Machine-learning estimates, not calculations

compound, symmetry, case, functional, remark, result
quartz-type GeO2, -, P_O-Na_i pair, ML-estimated HSE06, shallow levels aren't counted, thermodynamic +2/+1 level above the valence band 2.17 eV
monoclinic ZrO2, P21/c, Li substituting for Zr next to Sr at a Zr site, ML-predicted HSE06, shallow levels aren't counted, (0/-1) level measured from the valence band maximum 1.01 eV